Approximate values: calculated results with some random noise added.

The approximate r2SCAN prediction for the binding energy (positive if they attract) (Zr_Al(0) + v_N(-1) → Zr_Al–v_N(-1)) of Zr on Al's site next to a vacancy of N in wurtzite AlN (P63mc) is about 3.53 eV.
For reference, the approximate r2SCAN binding energy (positive if they attract) (v_Zn(-2) + v_Zn(-2) → v_Zn–v_Zn(-4)) for a vacancy of Zn next to a vacancy of Zn in InGaZnO4 (P2/m, an ordered alloy) (remark: v_Zn–v_Zn(-4) may not be converged; v_Zn–v_Zn can rearrange into a lower defect) is -1.34 eV.
We report the approximate HSE06 binding energy (positive if they attract) (Fermi level at mid-gap) for a Si–Zr defect pair (SiHf–ZrHf) in ferroelectric orthorhombic hafnia as about 0.10 eV.
When an Al–W defect pair (AlHf–WHf) in ordered Hf0.5Zr0.5O2 (Pc, #7, compositionally ordered alloy) (remark: some electrons of Al_Hf–W_Hf(-4) may be the host's own; Al_Hf–W_Hf(-4) may not be converged; some electrons of W_Hf(-3) may be the host's own) is treated with approximate r2SCAN, the binding energy (positive if they attract) (Al_Hf(-1) + W_Hf(-3) → Al_Hf–W_Hf(-4)) is about -0.05 eV.
The approximate HSE06 prediction for the binding energy (positive if they attract) (C_O(+3) + Zr_Al(+1) → C_O–Zr_Al(+4)) of a C–Zr defect pair (CO–ZrAl) in alpha-aluminum oxide (remark: C_O–Zr_Al(+4) may not be converged; the host may rearrange around C_O–Zr_Al(+4)) is about -1.14 eV.
In the approximate r2SCAN description of a Li–Li defect pair (LiAl–LiAl) in wurtzite aluminum nitride (remark: Li_Al–Li_Al can rearrange into a lower defect), the binding energy (positive if they attract) (Li_Al(-1) + Li_Al(-1) → Li_Al–Li_Al(-2)) is -0.22 eV.
